Machine-learning estimates for real and hypothetical materials (not simulated directly)

We ran ML-r2SCAN and r2SCAN+rVV10 on Re4Tc2Se3S9 in I-4 and found that its high-frequency relative permittivity is 11.3.